Predictions of a model fitted to DFT for known or invented materials (not calculations):

Calculations on AlTi$_{5}$P$_{2}$ (I4/mcm) with ML-r²SCAN yield an interband ε2 (0.75 eV) of 47.8.
With ML-r2SCAN+rVV10, we obtain for SnU$_{2}$Zr$_{2}$Te (Pmc2$_{1}$) a size of the spin polarisation at Fermi level of 0.6 %.